| formula | space group | system | functional | remark | result |
|---|---|---|---|---|---|
| cadmium molybdenum nitride (CdMoN$_2$) | P-6m2 | - | ML-r2SCAN | - | formation energy -0.22 eV per atom |
| melt-quenched amorphous B$_{0.59}$Hf$_{0.31}$Si$_{0.1}$O$_{0.853}$N$_{0.568}$ | - | - | ML-r2SCAN+rVV10 | a learned potential made the glass | Young's modulus 103 GPa |
| C17H18OS2 | Iba2 | interstitial O | ML-r2SCAN with HSE06 band edges | further charges may be stable | transition level above valence band (0/-1) 2.81 eV |
| Mg(0001) on B-ended W2B(001) (CuAl2 structure) | - | - | ML-r2SCAN+rVV10 | this method failed a lab check | work of separation 2.44 J/m² |
| body-centered tetragonal In | - | dilute solid solution of magnesium | ML-r2SCAN | - | heat of solution from its element -0.02 eV |
| MoAg$_{11}$Co$_3$Na$_9$Cl$_{30}$ | P-1 | - | ML-HSE06 | - | electronic permittivity 3.39 |
| manganese platinum oxide (MnPtO$_4$) | P2$_1$/c | - | ML-r2SCANh | without LO-TO splitting | highest zone-center phonon 769 cm⁻¹ |
| Y$_3$Si$_5$ contact to 4H-SiC (000-1) | - | - | ML-r2SCAN | - | interface energy 1.61 J/m² |
| lead aluminum telluride (Pb$_3$Al$_2$Te$_6$) | P3$_1$12 | (10-10) surface | ML-r2SCAN+rVV10 | - | ionization energy 5.20 eV |
| lithium indium selenide (Li$_4$InSe$_3$) | C2/m | - | ML-r2SCAN+rVV10 | - | predicted band gap 1.88 eV |
| LaMg$_2$Al$_9$B$_6$Mo$_3$ | P4/mmm | - | ML-r2SCAN | - | predicted band gap 0.00 eV |
| Mo$_5$In$_4$Al$_3$Sr$_6$O$_{28}$ | P1 | - | ML-HSE06 | - | predicted band gap 1.14 eV |
| melt-quenched amorphous Ga$_7$As$_{26}$Te$_{33}$Se$_{34}$ (at.%) | - | - | ML-r2SCAN+D3 | a learned potential made the glass | formation energy -0.04 eV/atom |
| TiRbSe$_2$S | P2$_1$2$_1$2$_1$ | - | ML-HSE06 | - | electronic permittivity 5.76 |
| InSb/GaSb heterostructure (substrate: GaSb(001)) | - | - | ML-HSE06 + spin-orbit coupling | this method failed a lab check | electron barrier from the first layer into the second 0.15 eV |
| In$_{0.5625}$Al$_{0.4375}$As$_{0.9375}$P$_{0.0625}$/InAs$_{0.875}$P$_{0.125}$ heterostructure (substrate: InP(110)) | - | - | ML-HSE06 + spin-orbit coupling | this method failed a lab check | electron barrier from the first layer into the second -0.50 eV |
| InSb/In$_{0.6875}$Al$_{0.3125}$P$_{0.1875}$Sb$_{0.8125}$ heterostructure (substrate: In$_{0.8125}$Al$_{0.1875}$Sb(001)) | - | - | ML-HSE06 + spin-orbit coupling | this method failed a lab check | electron barrier from the first layer into the second 0.16 eV |
| In$_{0.3125}$Ga$_{0.6875}$As/In$_{0.5}$Al$_{0.5}$As$_{0.75}$P$_{0.25}$ heterostructure (substrate: InP(001)) | - | - | ML-HSE06 + spin-orbit coupling | this method failed a lab check | electron barrier from the first layer into the second 0.60 eV |
| W-Al compound W$_8$Al | I4/mmm | - | ML-r2SCAN | - | predicted band gap 0.00 eV |
| Sb2AsBr6Cl3 | P2_1/m | (100) facet | ML-r2SCAN+rVV10 | - | ionization energy 6.97 eV |
| In3N18F2 | P-62m | - | ML-r2SCAN+rVV10 | - | formation energy 0.00 eV per atom |
| iridium vanadium oxide (IrVO$_3$) | P-1 | - | ML-r2SCAN+U | - | hole mass 1.70 m_e |
| Na contact to GaN (000-1) | - | - | ML-r2SCAN with HSE06 band edges | this method failed a lab check | electron barrier 2.33 eV |
| HgAuF5 | P-1 | - | ML-r2SCAN+rVV10 | - | electron effective mass 1.67 electron masses |